Surrogate-model predictions.

With ML-DFT-PBEsol, we obtain for Al3Fe4Ru2Sc2Zr (space group I4/mmm, No. 139) a predicted band-gap energy of 0.0 eV.

With ML-r²SCANh, we obtain for Hg17Mg19Mo3S4Te36Zn (space group P-1, No. 2) a predicted band-gap energy of 0.8 eV.

Calculations on Ba4N2BrCl (space group R-3m) with ML-r²SCAN+rVV10 yield a predicted band-gap energy of 1.2 eV.

Calculations on As2Li3PZn3 (space group P4/nmm, No. 129) with ML-DFT-r2SCAN yield a predicted band-gap energy of 1.1 eV.

Calculations on Al2MoTe4 (space group P-3m1) with ML-DFT-r2SCAN yield a predicted band-gap energy of 0.8 eV.

Calculations on AgKS3 (space group Pmc2_1, No. 26) with ML-r²SCAN+rVV10 yield a predicted band-gap energy of 1.3 eV.

With ML-DFT-r2SCAN, we obtain for SnSr2Zn3 (space group Fmmm, No. 69) a predicted band-gap energy of 0.0 eV.

Calculations on Ge2PdRhSr (space group I4/mmm, No. 139) with ML-DFT-r2SCAN yield a predicted band-gap energy of 0.0 eV.

With ML-DFT-r2SCAN, we obtain for B48FeK7Zr16 (space group P-4, No. 81) a predicted band-gap energy of 0.0 eV.

With ML-DFT-r2SCAN, we obtain for Fe2Pd9Rh (space group P4/mmm, No. 123) a predicted band-gap energy of 0.0 eV.

Calculations on Bi5K11O12 (space group P1, No. 1) with ML-r²SCAN+rVV10 yield a predicted band-gap energy of 1.3 eV.

Calculations on Ru4O4(VO4)5 (space group Cc) with ML-r²SCAN+rVV10 yield a predicted band-gap energy of 0.0 eV.